# Learned estimates of DFT results

With ML-r2SCAN, we obtain for the (100) surface of Ca2ZnB6S12 (C2) (from the bulk band edges) an ionization potential of 6.4 eV. With ML-r2SCAN, we obtain for Eu2H2BrF (P4mm) an estimated band gap of 0.6 eV. Calculations on a-Al33Sr8.8O58.2 with ML-r2SCAN with HSE06's shift (remark: a learned potential made the glass; this method failed a lab check) yield an estimated Tauc gap energy E_T of 5.4 eV. Calculations on a TaS2 (0001) [P6_3/mmc]/BaNb4O6 (001) [P4/mmm] stack with ML-r2SCAN+rVV10 (remark: this method failed a lab check) yield a work of separation W_sep of 1.5 J/m².